- Th₂GeTe in R3̄m, No. 166: ML-r2SCAN energy of cohesion 5.7 eV/atom
- Li2AuBi in Pnma: ML-r2SCAN maximum ρλ over the transport axes 134 ×10⁻¹⁶ Ω m²
- SrMgTe₂ (strontium magnesium telluride) in Cmmm, No. 65, calculated at 300 K: ML-r²SCAN+rVV10 heat-capacity-weighted anharmonic phonon linewidth as a percentage of frequency 4.1
- Sc5N6 in P63/mcm: ML-r2SCAN intensity reflection coefficient at 650 nm 22 %
- HgGaAlTe3S in P1: ML-r²SCAN+rVV10 and r²SCAN polaronic binding energy of a hole 18 meV
- RaY₃Al₈ intermetallic in P3m1, No. 156: ML-r2SCAN intensity reflection coefficient at 450 nm 58 %
- Ca₂AuN (calcium gold nitride) in R3̄m, No. 166: ML-r2SCAN effective mass of conduction electrons within the a–b plane 0.22 m₀
- LiAl(IO3)4 in P-1: ML-r²SCAN+rVV10 hole effective mass along the c axis 4 m₀